Estimated by a model fitted to DFT

| crystal | method | remark | work of separation [J/m^2] |
|---|---|---|---|
| Pnnm CuSe2(010) on Pbcn V2C(010) | ML-r2SCAN+rVV10 | - | 2.88 |
| PdCoO2 (01-12) grown on ZnGeAs2 (101) | ML-r2SCAN+rVV10 | this method failed a lab check: work of separation | 0.79 |
| SrO (100) grown on MgSiAs2 (001) | ML-r2SCAN+rVV10 | - | 0.46 |
| Sn (110) grown on BaMoO4 (001) | ML-r2SCAN+rVV10 | this method failed a lab check: work of separation | 0.34 |
| LaPd3 (110) grown on CdCN2 (01-12) | ML-r2SCAN+rVV10 | this method failed a lab check: work of separation | 1.2 |
| BaMoO3 (110) grown on perovskite CaSnO3 (100) | ML-r2SCAN+rVV10 | this method failed a lab check: work of separation | 3.06 |
| I41md NbAs(001) on Fm-3m VH2(111) | ML-r2SCAN+rVV10 | - | 3.1 |
| K2MgH4 (001) grown on ZnSnAs2 (110) | ML-r2SCAN+rVV10 | - | 0.44 |
| RbLuO2 (10-14) grown on ThO2 (111) | ML-r2SCAN+rVV10 | - | 0.77 |
| NiSb2 (010) grown on TaSb2 (001) | ML-r2SCAN+rVV10 | - | 2.13 |
| Co2MnSi (111) grown on Hf5Al3N (0001) | ML-r2SCAN+rVV10 | - | 4.33 |
| film of Zr (0001) on ReB2 (11−20) | ML-r2SCAN+rVV10 | this method has passed no lab check, and failed one on pairs that react | 5.28 |
| film of Ni (001) on BaO-terminated BaTiO3 (001) | ML-r2SCAN+rVV10 | this method failed a lab check: a work of adhesion's change between two substrates | 0.77 |
| Cu (111) grown on Ti2GaN (0001) | ML-r2SCAN+rVV10 | - | 4.29 |
| Nb3Si2 (110) grown on Sm (0001) | ML-r2SCAN+rVV10 | - | 3.4 |
| Ti2AlN (0001) grown on V6C5 (0001) | ML-r2SCAN+rVV10 | - | 6.86 |
| hexagonal La (0001) grown on InGaN2 (010) [wurtzite (10-10)] | ML-r2SCAN+rVV10 | this method failed a lab check: work of separation | 3.05 |
| Ta (110) grown on BeO2H2 (001) | ML-r2SCAN+rVV10 | this method failed a lab check: work of separation | 0.85 |
| FePt (001) grown on BaWO4 (112) | ML-r2SCAN+rVV10 | this method failed a lab check: work of separation | 0.99 |
| Fd-3m YIr2(100) on R-3m Ti5Al2C3(0001) | ML-r2SCAN+rVV10 | - | 4.57 |
| P21/m ZrTe3(001) on Pm-3m BaMoO3(100) | ML-r2SCAN+rVV10 | - | 1.12 |
| RbTmS2 (0001) grown on Sr4P2O (110) | ML-r2SCAN+rVV10 | - | 0.76 |
| CoAl (110) grown on hexagonal NbN (10-11) | ML-r2SCAN+rVV10 | - | 3.69 |
| Tl (0001) grown on CuAlTe2 (001) | ML-r2SCAN+rVV10 | this method failed a lab check: work of separation | 0.41 |
| Fe3C (010) grown on FeRh (100) | ML-r2SCAN+rVV10 | - | 4.81 |
| PdTe2 (0001) grown on Ba2ZrO4 (001) | ML-r2SCAN+rVV10 | this method failed a lab check: work of separation | 0.46 |
| CaF2 (110) grown on K2PtCl6 (110) | ML-r2SCAN+rVV10 | - | 0.22 |
| Os (0001) grown on Ru2Si (100) | ML-r2SCAN+rVV10 | - | 5.29 |
| TbAs (100) grown on RbHoO2 (10-11) | ML-r2SCAN+rVV10 | this method failed a lab check: work of separation | 0.41 |
| NbAs2 (20-1) grown on CuAu3 (100) | ML-r2SCAN+rVV10 | - | 2.27 |
| ErMg (111) grown on Ca4As2O (101) | ML-r2SCAN+rVV10 | this method failed a lab check: work of separation | 1.41 |
| Pm-3m MgAu(110) on P4/mmm FePd(001) | ML-r2SCAN+rVV10 | - | 2.96 |